titanium iron silicide Ti3Fe2Si3 (#63), Si interstitial migration, path: the easiest by ML-r²SCAN on a learned potential's paths -> barrier height for migration 1.52 eV